These calculated values have been blurred a little, so none is exact

Q: What does approximate HSE06 hybrid DFT give for a substitutional Te impurity adjacent to a lattice vacancy in silicon-I?
A: The pair binding energy for Te_{Si}¹⁺ + V_{Si}¹⁻ -> (Te_{Si}–V_{Si})⁰ (> 0 is attractive) is 2.54 eV.

Task: estimate the approximate HSE06 hybrid DFT result for Ca on Hf's site next to Nb on Hf's site in monoclinic HfO2 in P21/c.
Answer: pair binding energy for Ca_{Hf}²⁻ + Nb_{Hf}¹⁻ -> (Ca_{Hf}–Nb_{Hf})³⁻ (> 0 is attractive) -0.08 eV

Q: What does approximate HSE06 hybrid DFT give for a Ge dopant on a Ga site adjacent to a N self-interstitial in wurtzite gallium nitride?
A: The pair binding energy for Fermi energy at the valence band edge (> 0 is attractive) is -1.38 eV.

Task: estimate the approximate HSE06 hybrid DFT result for a C dopant on an O site adjacent to a La dopant on a Hf site in HfZrO4 (HZO) in Pc, #7 (alloy with ordered site occupancy).
Answer: pair binding energy for neutral defects (> 0 is attractive) 3.36 eV

Task: estimate the approximate HSE06 hybrid DFT result for a Ca dopant on a Zr site adjacent to a Ta dopant on a Zr site in monoclinic zirconia in P21/c, #14 (remark: the host may rearrange around Ca_Zr(0)).
Answer: pair binding energy for neutral defects (> 0 is attractive) 3.13 eV